Properties predicted by machine learning for possibly hypothetical materials (not first-principles results).

Q: What does ML-HSE06+SOC give for a ZnxCd1−xSe (x = 0.4375)/In0.75Al0.25As0.75Sb0.25 heterostructure (substrate: ZnTe(001)) (remark: this method failed a lab check)?
A: The hole barrier from the first layer into the second is -0.89 eV.

Q: What does ML-r2SCAN+rVV10 give for the Pt2S3(0001) surface (R-3m)?
A: The work function is 5.58 eV.

Task: estimate the ML-r2SCAN+rVV10 result for LaLuS3 (Pnma) (remark: without LO-TO splitting).
Answer: highest zone-center phonon frequency 337 cm-1

Task: estimate the ML-DFT-HSE06 result for the Rb2HgS2(100) surface (I4/mmm) (from the bulk band edges).
Answer: ionization energy 4.87 eV

Task: estimate the ML-DFT-HSE06 result for the (021) surface of CaGeN2 (P212121) (from the bulk band edges).
Answer: ionization energy 4.90 eV

Q: What does ML-r2SCAN+rVV10 give for 1L-PtS2 in contact with aluminum(110)?
A: The unrelaxed work of separation is 1.01 J/m².

Task: estimate the ML-r2SCAN with HSE06 band edges result for a Sb_O center in HfZrO4 (P21) (remark: further charges may be stable).
Answer: transition level above valence band (0/-1) 3.47 eV

Q: What does ML-r2SCAN+rVV10 with HSE06 band edges give for 1L-Bi2Te3 in contact with rhodium ditelluride (remark: this method failed a lab check)?
A: The electron barrier is -0.23 eV.